Formula	Space group	Method	Remark	Maximum zone-center phonon frequency (no LO-TO splitting) [cm-1]
TiSnPbO6	#60	ML-HSE06	without LO-TO splitting	765
Dy2SrPdO6	#14	ML-r²SCAN	without LO-TO splitting	640
K3Rb3Sc2C3O12	C2/c	ML-r²SCAN	without LO-TO splitting	1419
In3O4	R-3m	ML-r²SCAN+rVV10	without LO-TO splitting	560
Tl2Sb2Pd3Se5S5	P-1	ML-r²SCAN+rVV10	without LO-TO splitting	354
LiTiO(SbO4)	#62	ML-r²SCAN	without LO-TO splitting	924
ZnP2N4	R-3	ML-r²SCAN	without LO-TO splitting	1174
Hf5Se4O18	P21/c	ML-r²SCAN	without LO-TO splitting	936
AlTaO4	I41md	ML-r²SCAN	without LO-TO splitting	885
Nb2SiO5	P63/mmc	ML-r²SCAN	without LO-TO splitting	938
Rb3Ca3Fe3GeN2	#43	ML-r²SCAN	without LO-TO splitting	720
aluminium oxyhydroxide (AlO(OH))	#12	ML-r²SCAN	without LO-TO splitting	3353
Mg30CoAlO32	#123	ML-PBEsol+U	without LO-TO splitting	649
ordered Hg0.75Cd0.25Se	#31	ML-r²SCAN+rVV10	without LO-TO splitting	190
AgCuGaAlS4	#82	ML-r²SCAN+rVV10	without LO-TO splitting	433
CuZnSeO	#24	ML-r²SCAN	without LO-TO splitting	476
ordered Ta0.25Nb0.75C	#65	ML-r²SCAN	without LO-TO splitting	676
potassium pyrovanadate (K4V2O7)	#164	ML-HSE06	without LO-TO splitting	977
Mn2CoBi6RuO16	#65	ML-r²SCAN+U	without LO-TO splitting	681
Na2BiSbS4	#11	ML-r²SCAN	without LO-TO splitting	282
BaFe4P2O13	#58	ML-r²SCAN+U	without LO-TO splitting	1044
V2Pt7Au7	#123	ML-r²SCAN	without LO-TO splitting	240
MgCdWO4F2	#13	ML-r²SCANh	without LO-TO splitting	925
Ba4AlVO8	Pc	ML-r²SCAN	without LO-TO splitting	868